Properties predicted by machine learning for known or invented materials (not calculations).

Compound  Theory  Remark  Conduction-band edge of β-In₀.₂₅Ga₁.₇₅O₃ above that of β-Al₁.₅Ga₀.₅O₃ [eV]
junction between β-(Al₀.₇₅Ga₀.₂₅)₂O₃ and β-(In₀.₁₂₅Ga₀.₈₇₅)₂O₃ on a (010) β-Ga₂O₃ substrate  an ML model of a dielectric-dependent hybrid+SOC  this method failed a lab check  -1.7